TlPt2Se3 [P-3m1], N on Se's site; ML-r2SCAN with HSE06 band edges (remark: further charges may be stable); donor level (1+/0) above Ev 0.0 eV
tetragonal CuGa₃As₂Te₂ [#115], Mg_Cu; ML-r2SCAN+rVV10 with HSE06 band edges (remark: further charges may be stable); donor level (1+/0) above Ev 0.9 eV
SrCa(CO3)2 [Pmc21], S on O's site; ML-HSE06 (remark: further charges may be stable); donor level (1+/0) above Ev 1.1 eV
cubic Mg₃ZnSe₄ [#215], Al_Zn; ML-r2SCAN+rVV10 with HSE06 band edges (remark: further charges may be stable); donor level (1+/0) above Ev 3.2 eV
monoclinic K₃BAs₂ [#15], Si_B; ML-DD-RSH-CAM (remark: further charges may be stable); donor level (1+/0) above Ev 0.9 eV
tetragonal HgBeTe₂ [#122], Si_Be; ML-DD-RSH-CAM (remark: further charges may be stable); donor level (1+/0) above Ev 1.2 eV
monoclinic CaAlF₅ [#15], O_F; ML-HSE06 (remark: further charges may be stable); donor level (1+/0) above Ev 1.3 eV
monoclinic KBaPSe₄ [#8], V_Se; ML-HSE06 (remark: further charges may be stable); donor level (1+/0) above Ev 0.5 eV